{"formula": "Hf₂₆.₃Sr₁₄.₈O₄₁.₈N₁₇.₁ glass", "xc": "ML-DFT (r2SCAN)", "remark": "a learned potential made the glass", "static dielectric constant": 17.1}
{"formula": "amorphous Ge39Sb35Te26", "xc": "ML-DFT (r2SCAN)", "remark": "a learned potential made the glass", "static dielectric constant": 35.5}